Q: What does ML-r2SCAN give for Y2PS [R-3m]?
A: The phonon-limited resistivity at 300 K is 16 μΩ cm.

Task: estimate the ML-r2SCAN result for Rb3SrCd2F10 [R3].
Answer: predicted band gap 0.0 eV

Q: What does ML-HSE06 give for ZrIrF8 [P21/c]?
A: The predicted band gap is 2.3 eV.

Q: What does ML-r2SCAN give for SnAgSr2 [P21/m]?
A: The predicted band gap is 0.0 eV.

Task: estimate the ML-r²SCAN+rVV10 result for BAsO4 [I-4].
Answer: predicted band gap 5.6 eV

Task: estimate the ML-HSE06 result for Cs2Na2Ag2AsP [P1].
Answer: predicted band gap 1.6 eV

Task: estimate the ML-r2SCAN result for Ba3CaCu3PdPt2 [Cmmm].
Answer: bulk modulus 48 GPa

Task: estimate the ML-r²SCAN+rVV10 with HSE06 band edges result for YB4(100) deposited on BP(111)B (remark: this method failed a lab check).
Answer: electron barrier 1.0 eV

Q: What does ML-r2SCAN give for the (201) surface of GaZnGeP3 [C2/m]?
A: The surface energy is 0.8 J/m2.

Task: estimate the ML-r2SCAN result for an amorphous SiO2–HfO2 dielectric stack incorporating a layer of Sc–Th–O with cation fractions of 75% Sc and 25% Th (remark: a learned potential made the glass; this method failed a lab check; the HfO2 is largely crystalline).
Answer: threshold shift -0.19 V

Q: What does ML-r²SCAN+rVV10 give for the (101) surface of NaBiSiS4 [P4/nnc] (from the bulk band edges)?
A: The ionization energy is 5.8 eV.

Q: What does ML-PBEsol+SOC give for YEr2ScIn2 [Cmc21]?
A: The phonon-limited resistivity at 300 K is 97 μΩ cm.

Task: estimate the ML-r²SCAN with HSE06 band edges result for the interface between NbO and H-terminated diamond(001) (remark: this method failed a lab check).
Answer: electron barrier 4.7 eV

Task: estimate the ML-r2SCAN result for O in Ti at 850 K.
Answer: free energy of segregation to grain boundaries -0.1 eV

Task: estimate the ML-r2SCAN result for Ba2Pt4GaAs3 [P-4m2].
Answer: predicted band gap 0.0 eV

Q: What does ML-DD-RSH-CAM with spin-orbit coupling give for AlRb2H5 [Pnma]?
A: The predicted band gap is 5.9 eV.